Approximate values from a learned model for known or invented materials (not first-principles results):

the Al3Be/a-Al2O3 interface was studied in ML-r2SCAN (remark: a learned potential made the glass), where its unrelaxed work of separation equals 1.81 J/m².

Ni(111) deposited on TiO2-terminated BaTiO3(001) was studied in ML-r2SCAN+rVV10 with HSE06 band edges, where its electron barrier equals 0.14 eV.

The (0001) surface of Cs4ZnBi2 in R-3m was studied in ML-r2SCAN+rVV10, where its ionization energy equals 2.33 eV.

Nb2HfZnO8 in C2/c, monoclinic (temperature: 300) was studied in ML-r2SCAN, where its mean lattice thermal conductivity with one isotope of each element at 300 K by the Boltzmann equation in r2SCAN equals 3.19 W/(m K).

Within ML-r2SCAN, the Si3Be/a-ZrO2 interface (remark: a learned potential made the glass; this method failed a lab check) is found to have an effective work function of 3.77 eV.

Within ML-r2SCAN, Cu3TaTeSe3 in R3m is found to have a shear modulus of 25.0 GPa.

Rh(111) deposited on diamond-type C(111) was studied in ML-r2SCAN+rVV10 with HSE06 band edges, where its electron barrier equals 4.01 eV.

Sc2BaO5 in P21/c, monoclinic was studied in ML-r2SCAN+rVV10, where its energy of formation equals -3.22 eV/atom.

Within ML-r2SCAN, Al2CuSe4 in I-42m, tetragonal is found to have a phonon-limited resistivity at 300 K of 57 μΩ cm.

Within ML-r2SCAN, Ca2AuAl3 in P63/mmc is found to have a plasma frequency of 3.31 eV.

Within ML-r2SCAN, the (010) surface of NiWO4 in P2/c (from the bulk band edges) is found to have an ionization energy of 6.80 eV.

C6H8N2O6 in C2/c, monoclinic was studied in ML-HSE06, where its predicted band gap equals 4.77 eV.